Surrogate-model predictions

- cubic La(100)/orthorhombic K$_2$Se$_3$(010) interface: ML-r2SCAN+rVV10 (remark: this method failed a lab check: work of separation) W$_{sep}$ 2.96 J/m2
- MoGe2(100) (Pnma) on an Ag2BaSnSe4(010) (I222) substrate: ML-r2SCAN+rVV10 (remark: this method failed a lab check: work of separation) W$_{sep}$ 1.36 J/m2
- Fm-3m KI(100) on P2/c ScNbO4(110): ML-r2SCAN+rVV10 W$_{sep}$ 0.35 J/m2
- orthorhombic PbBr$_2$(001)/rhombohedral InSe(0001) interface: ML-r2SCAN+rVV10 W$_{sep}$ 0.19 J/m2